Estimated by a model fitted to DFT

F-43m ZnTe(110) on Pnma GeS(001) by ML-predicted r²SCAN+rVV10 -> work of separation 0.26 J/m²
CsCl-type HoHg(100)/cubic LaTe(100) by ML-predicted r²SCAN+rVV10 -> work of separation 1.48 J/m²
Re(0001) on LiF(110) (rock salt structure) by ML-predicted r²SCAN+rVV10 (remark: this method failed a lab check: a work of adhesion's change between two substrates) -> work of separation 0.59 J/m²
La(111)/HfO2(101) (tetragonal zirconia type) interface by ML-predicted r²SCAN+rVV10 (remark: this method failed a lab check: a work of adhesion's change between two substrates) -> work of separation 1.45 J/m²
cubic CsBr(100)/cubic ZnGa2O4(100) by ML-predicted r²SCAN+rVV10 -> work of separation 0.93 J/m²
I4/m Nb4N5(100) on P4/nmm SrHBr(001) by ML-predicted r²SCAN+rVV10 (remark: this method failed a lab check: work of separation) -> work of separation 0.5 J/m²
cubic MgAg(110)/cubic SrMg(110) by ML-predicted r²SCAN+rVV10 -> work of separation 1.45 J/m²
orthorhombic CaAg(010)/cubic Li3Sb(110) by ML-predicted r²SCAN+rVV10 (remark: this method failed a lab check: work of separation) -> work of separation 0.96 J/m²
cubic LaNi2(100)/cubic LaZn(100) by ML-predicted r²SCAN+rVV10 -> work of separation 2.63 J/m²
monoclinic Ni5Ge3(110)/CsCl-type SmRh(100) by ML-predicted r²SCAN+rVV10 -> work of separation 3.8 J/m²
α-Ta(110)/α-Ti2Se(110) by ML-predicted r²SCAN+rVV10 -> work of separation 3.57 J/m²
F-43m ZnTe(100) on I4/mcm Ba3TiS5(001) by ML-predicted r²SCAN+rVV10 -> work of separation 1.11 J/m²
cubic SrZrO3(100)/perovskite KMgH3(100) by ML-predicted r²SCAN+rVV10 -> work of separation 0.86 J/m²
orthorhombic ScSi(111)/cubic YH2(111) by ML-predicted r²SCAN+rVV10 -> work of separation 1.7 J/m²
tetragonal W5Si3(100)/rhombohedral LiPb(10-11) by ML-predicted r²SCAN+rVV10 -> work of separation 2.02 J/m²
In(101)/anti-anatase-structured Mo2N(001) interface by ML-predicted r²SCAN+rVV10 (remark: this method has passed no lab check, and failed one on pairs that react) -> work of separation 2.07 J/m²